Output of a DFT surrogate for real and hypothetical materials (not simulated directly)

[ML-r²SCAN+rVV10] 6H SiC(0001)A/LiNbO2(0001) interface (remark: this method failed a lab check): work of separation per unit area = 1.82 J/m^2
[ML-r²SCAN+rVV10] P-6m2 WC(10-10) on Fm-3m Rh2P(110) (remark: this method failed a lab check): work of separation per unit area = 3.80 J/m^2
[ML-r²SCAN+rVV10] Co2MnAl(100)/Mg3Nb6O11(01-12) interface (remark: this method failed a lab check): work of separation per unit area = 2.96 J/m^2
[ML-r²SCAN+rVV10] SrMg2Bi2(10-11)/SnO2(101) interface, coincidence cell 3 (remark: this method failed a lab check): work of separation per unit area = 1.46 J/m^2
[ML-r²SCAN+rVV10] Bi12GeO20(110)/WSe2(0001) interface, coincidence cell 2 (remark: this method failed a lab check): work of separation per unit area = 0.30 J/m^2
[ML-r²SCAN+rVV10] TmAu(111)/Mg2Sn(111) interface (remark: this method failed a lab check): work of separation per unit area = 1.63 J/m^2
[ML-r²SCAN+rVV10] Fm-3m BaF2(111) on P4/nmm PrOBr(001) (remark: this method failed a lab check): work of separation per unit area = 0.27 J/m^2
[ML-r²SCAN+rVV10] P-62m CaP(10-10) on Pnma CaH2(001) (remark: this method failed a lab check): work of separation per unit area = 1.16 J/m^2